Estimates, from a fitted model

Columns: ML-estimated forbidden gap [electron-volts]; ML-estimated bulk modulus K [GPa]; ML-estimated formation enthalpy [eV per atom]
Si0.7Ti0.3S3 | 1.7, 17, -0.80
Ga0.96Al0.04CuO2 (gallium aluminum copper oxide) | 2.5, 190, -1.6
Zr0.96C0.04Hg3Se2Cl6 | 2.8, 21, -1.1
PdAgSeF | 1.0, 72, -0.73
Cs3Bi1.01Sb0.99Br9 | 2.4, 14, -1.3
KTlO2 (potassium thallium oxide) | 2.5, 80, -1.2
Ni0.7P2Ru0.3 | 0.51, 160, -0.49
N0.8Br0.2O | 3.0, 9, 0.06